# Machine-learning estimates

ML-r2SCAN predicts that Sr2Au3Ga4B2 [Cmmm] has a shear modulus of 38 GPa.